# Output of a DFT surrogate for real and hypothetical materials (not first-principles results)

Calculations on SrMg₃Si₄O₁₂ (C2) with ML-r²SCAN yield a bulk modulus of 115 GPa. With ML-r²SCAN, we obtain for InIr₂ (P6₃/mmc) a bulk modulus of 230 GPa. With ML-r2SCAN+rVV10, we obtain for Y2Zr3Ge4 (P41212) a bulk modulus of 112 GPa. Calculations on Be₂Zn₃HgSb₃Br₃ (Pna2₁) with ML-r²SCAN yield a bulk modulus of 30 GPa. With ML-LDA, we obtain for MgSc₈SbS₁₀ (P1̄) a bulk modulus of 92 GPa. Calculations on Ni3Sn3Cl6O (R3m) with ML-r²SCAN yield a bulk modulus of 22 GPa. With ML-r²SCAN, we obtain for TaRu₄Al₃ (Im3̄m) a bulk modulus of 241 GPa. Calculations on AcVO₄ (P2₁/c) with ML-r2SCAN+U yield a bulk modulus of 98 GPa. Calculations on Sr₄AcCu₂AlO₁₂ (P1̄) with ML-r2SCAN+rVV10 yield a bulk modulus of 137 GPa. With ML-r2SCAN+rVV10, we obtain for LaSmSi₂PbSe₈ (Pmn2₁) a bulk modulus of 42 GPa. Calculations on Cu3Hg (Pm-3m) with ML-PBEsol yield a bulk modulus of 136 GPa. Calculations on DyZr₃N₂ (C2/m) with ML-r²SCAN yield a bulk modulus of 136 GPa. With ML-r²SCAN, we obtain for B₄PdBi (P4/mmm) a bulk modulus of 114 GPa. Calculations on InAl₂As₃ (P4̄m2) with ML-r²SCAN yield a bulk modulus of 69 GPa. Calculations on Na₄La₃ScS₈ (R3̄m) with ML-r²SCAN yield a bulk modulus of 45 GPa. Calculations on Ba4Li9Ga3Ru2O15 (Pc) with ML-r2SCAN+rVV10 yield a bulk modulus of 98 GPa.